Values estimated by a neural network for possibly hypothetical materials.

ML-r2SCAN+rVV10 run on a-Al2O3-SrO-P2O5 (34.7 mol% SrO and 4.1 mol% P2O5, balance Al2O3) (remark: a learned potential made the glass) finished: mass density ρ_m = 3.3 g/cc
ML-r2SCAN+rVV10 run on amorphous As28Se52Ta20 (remark: a learned potential made the glass) finished: mass density ρ_m = 5.9 g/cc
ML-r²SCAN run on amorphous Ta31Si21Al32Ti16 (remark: a learned potential made the glass) finished: mass density ρ_m = 8.0 g/cc
ML-r²SCAN run on amorphous Co0.6Zr0.2P0.2 alloy (remark: a learned potential made the glass) finished: mass density ρ_m = 7.6 g/cc
ML-r2SCAN+rVV10 run on a-S9Sb6Sr28Te57 (remark: a learned potential made the glass) finished: mass density ρ_m = 5.2 g/cc
ML-r2SCAN+rVV10 run on amorphous Sb15In14Se28Te43 (remark: a learned potential made the glass) finished: mass density ρ_m = 5.6 g/cc
ML-r²SCAN run on amorphous B20C18Fe55W7 alloy (remark: a learned potential made the glass) finished: mass density ρ_m = 8.2 g/cc
ML-r²SCAN run on amorphous B23Mo77 alloy (remark: a learned potential made the glass) finished: mass density ρ_m = 9.2 g/cc
ML-r2SCAN+rVV10 run on amorphous As19Ge12Na41S28 (remark: a learned potential made the glass) finished: mass density ρ_m = 3.5 g/cc
ML-r2SCAN+rVV10 run on amorphous Ti69Si31 oxide (remark: a learned potential made the glass) finished: mass density ρ_m = 3.3 g/cc
ML-r2SCAN+rVV10 run on amorphous Lu2O3-doped TeO2 (21.2 mol% Lu2O3) (remark: a learned potential made the glass) finished: mass density ρ_m = 6.4 g/cc
ML-r2SCAN+rVV10 run on a-Hf0.94Ta0.06OxNy (N/(N+O) = 0.19) (remark: a learned potential made the glass) finished: mass density ρ_m = 9.7 g/cc
ML-r2SCAN+rVV10 run on a-As29S16Sb21Se34 (remark: a learned potential made the glass) finished: mass density ρ_m = 4.6 g/cc
ML-r²SCAN run on amorphous B14Ta22W64 alloy (remark: a learned potential made the glass) finished: mass density ρ_m = 16.6 g/cc
ML-r2SCAN+rVV10 run on a-Se81W19 (remark: a learned potential made the glass) finished: mass density ρ_m = 5.3 g/cc
ML-r2SCAN+rVV10 run on a-In8S9Se83 (remark: a learned potential made the glass) finished: mass density ρ_m = 4.3 g/cc